Machine-learning estimates, not calculations

## Cr$_{5}$B$_{3}$ (001)/WO$_{3}$ (001) junction
ML-predicted r2SCAN+rVV10 results
remark: this method failed a lab check: work of separation
W$_{sep}$: 3.27 J/m2

## NaTmS$_{2}$ (10$\bar{1}$4)/Y$_{2}$Si$_{2}$O$_{7}$ (110) junction
ML-predicted r2SCAN+rVV10 results
W$_{sep}$: 0.92 J/m2

## Cmcm LaRh(010) on I4/mmm In(110)
ML-predicted r2SCAN+rVV10 results
W$_{sep}$: 1.77 J/m2

## MnAl (001)/BaO$_{2}$ (001) junction
ML-predicted r2SCAN+rVV10 results
remark: this method failed a lab check: work of separation
W$_{sep}$: 3.95 J/m2

## TaB (010)/Bi$_{2}$Ru$_{2}$O$_{7}$ (100) junction
ML-predicted r2SCAN+rVV10 results
W$_{sep}$: 4.79 J/m2

## Be (0001)/BaO (110) (rock salt type) interface
ML-predicted r2SCAN+rVV10 results
remark: this method failed a lab check: a work of adhesion's change between two substrates
W$_{sep}$: 0.68 J/m2

## Co$_{2}$AlSi$_{2}$ (01$\bar{1}$1)/KNiF$_{3}$ (100) junction
ML-predicted r2SCAN+rVV10 results
remark: this method failed a lab check: work of separation
W$_{sep}$: 1.02 J/m2

## Ag$_{2}$GeS$_{3}$ (100)/BaGeF$_{6}$ (11$\bar{2}$0) junction
ML-predicted r2SCAN+rVV10 results
W$_{sep}$: 0.21 J/m2